# Approximate values from a learned model for materials that may not exist (not calculations)

Al0.75Ga0.25As0.9375P0.0625/In0.4375Al0.5625As0.6875Sb0.3125 on In0.125Al0.875Sb(001) by ML-HSE06+SOC (remark: this method failed a lab check) -> valence band discontinuity ΔEv (positive if higher in Al₀.₇₅Ga₀.₂₅As₀.₉₃₇₅P₀.₀₆₂₅) -0.1 eV
C₁₂H₁₄N₂S₆ [P3₂21, no. 154] by ML-r2SCAN+rVV10 -> bulk modulus B 11 GPa
C11H12N4O3S [P-1] by ML-r2SCAN and r2SCAN+rVV10 -> static k value 4.2
Mo₂AlB₂ [P4/mbm, no. 127] by ML-r2SCAN meta-GGA -> unscreened plasma frequency 4.4 eV
a-Ge₅₁Sb₂₄Se₂₅ by ML-r2SCAN+rVV10 (remark: a learned potential made the glass) -> E_form 0.0 eV/atom
Ir(111)–Al-terminated Ti₂AlN(0001) interface by ML-r2SCAN+rVV10 (remark: this method failed a lab check) -> interfacial cleavage energy 5.0 J/m²
CuAsSe [Pnma, no. 62], pair of As_Cu and Cu_As antisite defects, charge: 0 by ML-r2SCAN meta-GGA -> total energy change on exchanging the positions of two nearby atoms 1.6 eV
Cmcm TiSi₂(001)/Fm-3m CaS(100) stack by ML-r2SCAN+rVV10 with HSE06 band edges (remark: this method failed a lab check) -> electron barrier height 1.3 eV
AgBiSe₂ [C2/c, no. 15], (-113) slab by ML-RPBE -> nitrogen adsorption energy calculated with the RPBE functional 2.4 eV
C₁₇H₁₆O₄W [Cc, no. 9] by ML-r2SCAN+rVV10 -> electron effective mass m* 9 m_e
CsSc9Hf5S24 [P2/m] by ML-DD-r2SCANH with spin-orbit coupling -> predicted E_gap 2.8 eV
ScInO₃ [Pm, no. 6], (012) slab by ML-r2SCAN+U -> surface formation energy 1.3 J/m²